These notes report only estimates from a machine-learned model of what the named methods would give, not calculations or measurements. Some random noise has been added.

Based on estimated HSE06, the defect-pair binding energy for the Bi_O substitutional defect and Si substituting for O on neighbouring sites in bixbyite Sc2O3 (remark: all defects neutral) is estimated at about 1.4 eV.
Estimated HSE06 binding energy (neutral pair relative to its separate neutral parts, positive if bound) for an extra Cu atom between lattice sites immediately neighbouring a single C atom replacing O in SiO2 (P3221): 4.8 eV.
The estimated HSE06 number for the pair binding energy (neutral charge states, negative if unbound) of a defect pair in TiO2 (P42/mnm) with a single Be atom replacing Ti next to Cl substituting for O is about 4.30 eV.
Estimated HSE06 puts the defect-pair binding energy (all species neutral, positive for attraction) for the Zn_i defect paired with the Zr_i defect at nearest-neighbour distance in ZrO2 (P21/c) at -0.9 eV.
The estimated HSE06 number for the neutral complex binding energy of a pair of adjacent defects in zircon, ZrSiO4 comprising interstitial Mo and As at a site normally held by Si is 0.93 eV.
At the estimated HSE06 level, the binding energy (separated minus paired, all defects neutral) for a pair of adjacent defects in hafnon, HfSiO4 comprising Ta substituting for Hf and an extra Ag atom between lattice sites is about 0.8 eV.
Our estimated HSE06 estimate of the neutral-pair binding energy (positive when the pair is more stable than its separate neutral parts) for a pair of adjacent defects in rutile TiO2 comprising a single Ti vacancy and substitutional Se on the O site is about 5.9 eV.
The estimated HSE06 value of the pair stabilization energy (energy saved by combining two neutral defects into a neutral complex) for SiO2 (P3221) containing a single Cu interstitial and a single Ge atom replacing Si as nearest neighbours is about 0.9 eV.
Going by estimated HSE06, the neutral-state binding energy for the Zn interstitial in the first coordination shell of Br on the S sublattice in bulk 2H-MoS2 should be 0.55 eV.
The neutral-pair binding energy that estimated HSE06 assigns to F occupying one S site paired with substitutional As on the Mo site at nearest-neighbour distance in monolayer MoS2 is about 2.6 eV.
For the neutral-pair binding energy (positive when the pair is more stable than its separate neutral parts) of N at a site normally held by F as a nearest neighbour of one As atom in place of a host F atom in fluorite CaF2, estimated HSE06 yields 4.7 eV.
Applied to the Zr_Mo substitutional defect and one Ni atom in place of a host Mo atom on neighbouring sites in monolayer MoS2, estimated HSE06 gives the binding energy (drop in energy from two distant neutral defects to one neutral pair) as 0.7 eV.
With estimated HSE06, the defect-defect binding energy for Ba substituting for In next to interstitial S in zinc-blende InP (remark: all defects neutral) is 1.21 eV.
Our estimated HSE06 estimate of the binding energy (drop in energy from two distant neutral defects to one neutral pair) for one Ge atom in place of a host Si atom with the Bi-on-Si substitution as its nearest neighbour in 3C-SiC is 0.09 eV.
